Machine-learning estimates, not calculations

Q: What does ML-predicted r2SCAN+rVV10 give for cubic Rh(100) on top of hexagonal SrAg5(0001)?
A: The work of separation is 3.1 J m⁻².